# ML estimates for known or invented materials (not first-principles results)

At the ML-r2SCAN with HSE06's shift level, amorphous Ga0.21Te0.74Se0.05 (remark: a learned potential made the glass; this method failed a lab check) shows an estimated Tauc-plot optical bandgap of 0.66 eV. According to ML-r2SCAN with hybrid band edges, amorphous Ba2Ta2O7 on 4H-SiC (remark: a learned potential made the glass; this method failed a lab check) has an electron injection barrier of 0.37 eV. According to ML-r2SCAN+rVV10, orthorhombic InBa4As3Te (Cmmm, No. 65) has a shear elastic modulus of 17.3 GPa. At the ML-r²SCAN level, tetragonal GaNi2Y5 (I4/mcm, No. 140) shows an E_f of -0.37 eV per atom. According to ML-r²SCAN, orthorhombic potassium octafluororhenate(VI) (Pnma, No. 62) has an incompressibility of 23.1 GPa. According to ML-r²SCAN, tetragonal NiK3O2 (P42/mnm, No. 136) has a r2SCAN-BTE orientationally averaged lattice thermal conductivity at 300 K in the isotopically pure limit of 1.26 W/(m·K). At the ML-HSE level, monoclinic Y2Ca3Sb3O14 (C2/m, No. 12) shows an estimated band-gap energy of 0.00 eV. According to ML-HSE06 on a learned potential's paths, Ag diffusion via vacancies in orthorhombic CdAg4P12 (Pbcn, No. 60) (ion charge: 2, path: the easiest) has an activation energy for migration of 0.70 eV. According to ML-r2SCAN+rVV10 with HSE06 band edges, Pbam Pb3O4(100) on Pnma NdGaO3(001), fit 2 (remark: 4f levels left out) has a VBM of Pb3O4 relative to NdGaO3 of 1.04 eV. At the ML-r²SCAN level, the (0001) facet of rhombohedral GaNb4C2 (R-3m, No. 166) shows a workfunction of 4.61 eV. At the ML-r²SCAN level, monoclinic RhTi2Ca3As6 (C2/m, No. 12) shows a plasma energy ħω_p of 2.40 eV. At the ML-r2SCAN+rVV10 level, P-3m1 MgCl2(0001) on a Pnnm RuP2(101) substrate (remark: this method failed a lab check) shows a W_sep of 0.25 J/m². At the ML-r2SCAN, quasi-harmonic to first order level, orthorhombic ordered Ba0.5Ca0.5F2 (Pna21, No. 33) shows a mean linear thermal expansion coefficient at 300 K from r2SCAN of 18.9 ×10⁻⁶ K⁻¹. According to ML-r2SCAN with HSE06 band edges, NiB deposited on CdTe(110) (remark: this method failed a lab check) has a barrier height Φ_Bn of 0.09 eV. According to ML-r2SCAN+rVV10 with HSE06 band edges, Fm-3m Rh(110)/Imma Zn2SnO4(011) [spinel (111)], lattice match 2 (remark: this method failed a lab check) has a barrier height Φ_Bn of 0.35 eV. According to ML-r2SCAN+U, monoclinic EuGdO3 (C2/c, No. 15) has an electron band mass of 24.2 m₀.